# A fitted model's guesses for known or invented materials

B4 Pd1 Rh1 (#55); ML-r²SCAN; permittivity at 633 nm (ε1) 4.4
BaGa6Bi2 (P4/mmm); ML-r2SCAN+rVV10; permittivity at 633 nm (ε1) -17.3
Ge1 Ni8 (#139); ML-r²SCAN; permittivity at 633 nm (ε1) -11.6
Au2 La3 Rh4 (#12); ML-r²SCAN; permittivity at 633 nm (ε1) 1.7
S1 Sn3 (#25); ML-r²SCAN; permittivity at 633 nm (ε1) -3.9
Ag2 Fe2 In2 Rh2 Sn1 (#160); ML-r²SCAN; permittivity at 633 nm (ε1) -2.5
Al1 C3 Zr4 (#194); ML-r²SCAN; permittivity at 633 nm (ε1) 4.9
Pt3 Rh2 Ti1 (#99); ML-r²SCAN; permittivity at 633 nm (ε1) -8.9